# Values estimated by a neural network for possibly hypothetical materials (not calculations)

ML-r²SCAN+rVV10 gives the sodium titanium bromide NaTiBr5 (No. 15) a m_h* of 2.00 m_e.

ML-r²SCAN+rVV10 predicts that Sr2Pd2Bi (Immm) has an intraband plasma frequency of 3.71 eV.

ML-r²SCAN gives the manganese aluminum vanadium oxide Mn2AlV2O7 (No. 139) a r2SCAN-BTE orientationally averaged lattice thermal conductivity at room temperature in the isotopically pure limit of 6.2 W m-1 K-1.

ML-r²SCAN+rVV10 with HSE06 band edges predicts that a Ta(110)/rock salt-structured NaCl(110) stack has a Schottky barrier to the conduction band of 1.73 eV.

ML-r²SCAN+rVV10 gives amorphous 61.5WO3·28.6SiO2·9.9In2O3 (remark: a learned potential made the glass) a density (d) of 4.94 g cm⁻³.

ML-r²SCAN+rVV10 with HSE06 band edges gives ML MoS2 on an AuAl2(111) electrode (remark: this method failed a lab check) a Schottky barrier to the conduction band of 0.49 eV.

ML-r²SCAN+rVV10 gives C12H14CoN4O4S2 (P-1) a heat of formation of -0.26 eV per atom.

ML-r²SCAN+rVV10 gives the (001) surface of rubidium antimonide Rb2Sb5 (No. 19) an IP of 3.49 eV.

ML-r²SCAN+rVV10 with HSE06 band edges predicts that the PrOBr(001)/InSe(0001) [P63/mmc] heterojunction (remark: 4f levels left out) has a band offset VBM(PrOBr) − VBM(InSe) of -2.01 eV.

ML-r²SCAN with HSE06's shift predicts that amorphous 50ZrO2·42TiO2·8BaO (remark: a learned potential made the glass; this method failed a lab check) has an estimated E_Tauc of 4.35 eV.

ML-r²SCAN+rVV10 gives the (20-1) surface of barium bismuth sulfide Ba3Bi2S7 (No. 12) an IP of 4.43 eV.

ML-HSE06+SOC predicts that MgS0.5625Se0.1875Te0.25/In0.625Ga0.375As on InP(110) (remark: this method failed a lab check) has a band offset VBM(MgS0.5625Se0.1875Te0.25) − VBM(In0.625Ga0.375As) of -1.34 eV.

ML-r²SCAN+rVV10 predicts that Fm-3m Rb2O(111) on Pm-3m YAg(110) (remark: this method failed a lab check) has a work of separation of 0.35 J/m^2.

ML-r²SCANh predicts that SnTa4O11 (P2/c) (remark: without LO-TO splitting) has a highest phonon wavenumber at q = 0 (without LO–TO splitting) of 971 cm⁻¹.

ML-r²SCAN predicts that the cesium potassium ruthenium oxide CsKRuO4 (No. 11) has a m_h* of 30.0 m_e.

ML-r²SCAN predicts that Sr3In2Sn intermetallic (No. 65) has an intraband plasma frequency of 4.52 eV.

ML-r²SCAN predicts that Ba2Ir intermetallic (No. 164) has an intrinsic resistivity at 300 K of 43.0 micro-ohm cm.

ML-r²SCAN gives CrNi21Sn24Rh2 (Pnma) a bulk modulus B_0 of 121 GPa.

an ML model of a learned potential gives amorphous Si19S66Se15 a mass per unit volume of 2.08 g cm⁻³.

ML-r²SCAN+rVV10 gives amorphous 79SiO2·18.5TiO2·2.6La2O3 (remark: a learned potential made the glass) a density (d) of 2.63 g cm⁻³.

ML-r²SCAN gives Co55Fe26Ta19 amorphous alloy (remark: a learned potential made the glass) a formation energy E_f of 0.06 eV per atom.

ML-r²SCANh predicts that the strontium potassium sulfide SrK2S4 (No. 11) has a static ε_r of 7.3.

ML-r²SCAN predicts that a-Hf0.7Zr0.27B0.03O0.832N0.768 (remark: a learned potential made the glass) has a dielectric constant κ (static) of 25.9.

ML-r²SCAN with HSE06 band edges predicts that interstitial H in KCaF3 (Pnma) (in the growth that favours it most) (remark: further charges may be stable) has an E_form (E_F at midgap) of 1.17 eV.